Surrogate-model predictions

Q: What does ML-predicted HSE06 give for the Cu_i–Hf_O complex in monoclinic hafnia (remark: shallow levels aren't counted)?
A: The transition level below conduction band (+5/+3) is 2.78 eV.